Estimated by a model fitted to DFT

estimated r2SCAN+rVV10 run on In2O3(110) on top of KI(110) finished: work of separation (WoS) = 0.6 J m⁻²
estimated r2SCAN+rVV10 run on MgB2(0001) on top of c-BN(111)B (remark: this method failed a lab check: work of separation) finished: work of separation (WoS) = 4.26 J m⁻²
estimated r2SCAN+rVV10 run on NiAl(110) on a spinel-structured MgAl2O4(001) substrate (remark: this method failed a lab check: a work of adhesion's change between two substrates) finished: interfacial cleavage energy = 0.62 J m⁻²
estimated r2SCAN+rVV10 run on LiI(110) on top of CdF2(110) finished: work of separation (WoS) = 0.84 J m⁻²
estimated r2SCAN+rVV10 run on Co2MnGe(100) on top of MnAs(10-10) finished: work of separation (WoS) = 2.78 J m⁻²
estimated r2SCAN+rVV10 run on Pd4S(110) on top of PtGe(011) finished: work of separation (WoS) = 3.17 J m⁻²
estimated r2SCAN+rVV10 run on ScAuSn(100) on top of MgSb2O6(001) finished: work of separation (WoS) = 3.66 J m⁻²
estimated r2SCAN+rVV10 run on ZrH2(101) on top of hexagonal NbN(10-10) finished: work of separation (WoS) = 2.88 J m⁻²
estimated r2SCAN+rVV10 run on Ba2ZnO3(001) on top of TaBO4(110) finished: work of separation (WoS) = 1.06 J m⁻²
estimated r2SCAN+rVV10 run on Ba3Nb2O8(01-12) on top of LiBr(100) finished: work of separation (WoS) = 0.59 J m⁻²
estimated r2SCAN+rVV10 run on YAg(100) on top of GaS(0001) (remark: this method failed a lab check: work of separation) finished: work of separation (WoS) = 1.13 J m⁻²
estimated r2SCAN+rVV10 run on Co2MnSi(111) on top of In(110) finished: work of separation (WoS) = 2.78 J m⁻²